Output of a DFT surrogate for known or invented materials:

When a Be antisite on the In site (Be_In) in silver beryllium indium oxide (AgBeInO3) [Cm, No. 8] is calculated with ML-r2SCAN+rVV10 with HSE06 band edges (remark: further charges may be stable), the (−1/0) defect level above the top of the valence band is 0.78 eV.

When magnesium scandium nitride (MgSc4N4) [I4/mmm, No. 139] is calculated with ML-DFT-PBEsol, the predicted energy gap is 0.00 eV.

When SrCaLaBiO6 [P21, No. 4] is calculated with ML-r2SCAN+rVV10, the hole effective mass is 4.9 m₀.

We ran an ML model of a dielectric-dependent hybrid+SOC on the junction between β-Al1.25Ga0.75O3 and β-Al0.75Ga1.25O3, strained to β-Al0.75In0.5Ga0.75O3 (010) (remark: this method failed a lab check) and found that its conduction band offset E_c(second layer) − E_c(first layer) is -0.49 eV.

We ran ML-r2SCAN+rVV10 on promethium trichloride [P63/mmc, No. 194] (remark: without LO-TO splitting) and found that its ω_max(Γ) is 266 cm⁻¹.

We ran ML-DFT-r2SCAN on the Cu-Ga-Cd compound CuGaCd [P63/mmc, No. 194] and found that its predicted energy gap is 0.00 eV.

When amorphous Ta40Hf25Al21Nb14 oxide is calculated with ML-r2SCAN with HSE06's shift (remark: a learned potential made the glass; this method failed a lab check), the predicted optical band gap (Tauc) is 4.54 eV.

When interstitial Mo (Mo_i) in Sc3BMoO9 [I-42d, No. 122] is calculated with ML-DD-RSH-CAM (remark: further charges may be stable), the (0/+1) defect level above the top of the valence band is 4.35 eV.

We ran ML-DFT-r2SCAN on SrMgZnAl2 [Imm2] and found that its plasma frequency is 5.22 eV.

When the (001) surface of La2PdAl7 [P-4m2] is calculated with an ML model of the study of adsorption in HSE06+D4 (starting from r2SCAN's structures), the ΔE_ads of H (HSE06-D4) is -0.59 eV.

When C9H14CdAuN3O10 [P-1] is calculated with ML-r2SCAN+rVV10, the hole effective mass is 9.0 m₀.

We ran ML-r2SCAN on a learned potential's paths on Zn migration by the interstitial mechanism in BiZn2O2(PO4) [Pnma] (charge: 2, path: the easiest) and found that its barrier height for migration is 0.52 eV.